Estimated by a model fitted to DFT

film of cubic TiN(100) on cubic Mo3Si(100) / ML-estimated r²SCAN+rVV10 / work of interfacial separation: 2.5 J/m^2
film of cubic Cu3NbS4(110) on monoclinic LaTaO4(001) / ML-estimated r²SCAN+rVV10 / work of interfacial separation: 1 J/m^2